Values estimated by a neural network for materials that may not exist

formula, symmetry, case, theory, remark, result
Hf, P63/mmc, dilute Mn solute, ML-r2SCAN, -, enthalpy of dissolution of the solute from its elemental form 0.42 eV
"Al0.25Ga0.75As0.375P0.625/In0.125Ga0.875As0.75P0.25 interface, pseudomorphic on Al0.4375Ga0.5625P(001)", -, -, ML-HSE06 + spin-orbit coupling, this method failed a lab check, valence band offset of Al0.25Ga0.75As0.375P0.625 with respect to In0.125Ga0.875As0.75P0.25 -0.48 eV